Surrogate-model predictions

With ML-predicted HSE06, we obtain for W on Ga's site next to Zn on Ga's site in zinc-blende GaAs (remark: shallow levels aren't counted) a distance of the 0/-1 level below the conduction band of 0.08 eV.
Calculations on a defect pair of As replacing O and vanadium at an interstitial site in C-type Sc2O3 with ML-predicted HSE06 (remark: shallow levels aren't counted) yield a (-1/0) charge transition level below the CBM of 0.74 eV.